Surrogate-model predictions for known or invented materials (not simulated directly):

With ML-r2SCAN+rVV10, we obtain for the HfSe3 homobilayer (remark: this method failed a lab check) a separation work of 0.339 J/m². With ML-r2SCAN+rVV10, we obtain for bilayer TaMn2Te3 (remark: this method failed a lab check) a separation work of 0.333 J/m². With ML-r2SCAN+rVV10, we obtain for the FeTe homobilayer (remark: this method failed a lab check) a separation work of 0.324 J/m². With ML-r2SCAN+rVV10, we obtain for bilayer InSnS3 (remark: this method failed a lab check) a separation work of 0.297 J/m². With ML-r2SCAN+rVV10, we obtain for the NaGeI homobilayer (remark: this method failed a lab check) a separation work of 0.224 J/m². Calculations on the VRuS4 homobilayer with ML-r2SCAN+rVV10 (remark: this method failed a lab check) yield a separation work of 0.378 J/m². With ML-r2SCAN+rVV10, we obtain for the Ni(OH)2 homobilayer (remark: this method failed a lab check) a separation work of 0.643 J/m². With ML-r2SCAN+rVV10, we obtain for the VRhO4 homobilayer (remark: this method failed a lab check) a separation work of 0.456 J/m².